These calculated values have been blurred a little, so none is exact.

The approximate DFT-r2SCAN metastable (3+/2+) defect level above the top of the valence band for a defect pair of a substitutional carbon impurity at the oxygen site and a vacancy on the oxygen sublattice in monoclinic zirconia (P21/c) is about 1.7 eV.
As for a defect pair of a substitutional carbon impurity at the oxygen site and a substitutional scandium impurity at the hafnium site in HZO (Pc, ordered alloy structure) (remark: the host may rearrange around C_O–Sc_Hf(+3); the host may rearrange around C_O(+4)), the E_bind (energy released on pairing) for C_O^{4+} + Sc_Hf^{-} ⇌ (C_O-Sc_Hf)^{3+} with approximate DFT-r2SCAN comes out at about 1.58 eV.
Estimated (-/2-) defect level above the top of the valence band for a defect pair of a substitutional germanium impurity at the silicon site and a substitutional sulfur impurity at the oxygen site in α-quartz silica (P3221) (remark: the host may rearrange around Ge_Si–S_O(-2)) (approximate PBE0): 7.30 eV.
This section concerns a defect pair of a substitutional beryllium impurity at the gallium site and a substitutional titanium impurity at the gallium site in monoclinic gallium oxide (remark: the host may rearrange around Be_Ga–Ti_Ga(+2)), whose (2+/+) defect level above the top of the valence band in approximate PBE0 is 0.71 eV.
Approximate DFT-HSE06 metastable (3+/2+) defect level above the top of the valence band for a defect pair of a vacancy on the oxygen sublattice and a hydrogen interstitial defect in zircon-type ZrSiO4: about 4.5 eV.
Checked the approximate HSE06 with spin–orbit coupling E_seg (bulk → site) for B_Si at the a-Ti0.50Si0.50/Si contact (plane 3, site 1, 4 Si neighbours, sample 13) and got about -0.81 eV.
The entry for a defect pair of a substitutional niobium impurity at the tin site and a substitutional antimony impurity at the tin site in rutile tin dioxide records the approximate DFT-HSE06 E_bind (energy released on pairing) for Fermi energy at mid-gap as about 0.01 eV.
The approximate r2SCAN+rVV10 with HSE06 band edges prediction for the n-SBH of I4/mmm NbPd3(001) on Cmcm AgCuS(010) (remark: this method failed a lab check: a barrier's change between two metals on one substrate) is about 0.2 eV.
Applied to the BiOCl/MoSSe vdW heterojunction, approximate r2SCAN+rVV10 with HSE06 band edges gives the conduction band offset (BiOCl relative to MoSSe) as -1.4 eV.
Using approximate DFT-r2SCAN, we find that the activation energy of the diffusion coefficient for diffusion of the Cu_Co-V_Co complex in hcp cobalt is 2.5 eV.
The entry for Mg replacing Ge or Si at the interface between Si0.5Ge0.5 and the Si(110) substrate (sheet concentration of 1.19×10¹⁴ atoms/cm²) (remark: another sort of site lies lower; the alloy is an ordered stand-in) records the approximate DFT-r2SCAN energy change on moving from the main interface site to an interstitial site in the bulk of silicon as about 0.2 eV.
Result for a defect pair of a vacancy on the gallium sublattice and a hydrogen interstitial defect in zinc-blende gallium arsenide (F-43m) (remark: v_Ga–H_i can rearrange into a lower defect; v_Ga can rearrange into a lower defect), approximate DFT-HSE06 level, E_bind (energy released on pairing) for neutral pair from neutral constituents: 2.86 eV.
The approximate HSE06 with spin–orbit coupling result for the valence band offset (CdS0.5625Se0.4375 relative to CdSe) of a CdSSe (Se content 43.75%)/CdSe heterostructure, coherently strained to (001)-oriented GaSb is about -0.1 eV.
The n-SBH for the ZnTe(001)–Cr interface (remark: this method failed a lab check: a barrier's change between two contacts on one III–V crystal; this method failed a lab check: a barrier's change between two nitrides or other such compounds on Si or Ge), according to approximate r2SCAN with HSE06 band edges, is 1.2 eV.
[approximate DFT-r2SCAN] The migration barrier within the (0 0 1) plane for Sc migration by the vacancy mechanism in YOF (R-3m, rhombohedral, on Y's site, paired with a vacancy of Y, charge -3) is about 3.0 eV.
